Surrogate-model predictions for real and hypothetical materials.

Crystal & Symmetry & Theory & ħω_p [eV] \\
\hline
Y2Pd3AlP4 & P-4m2 & ML-r²SCAN & 3.63 \\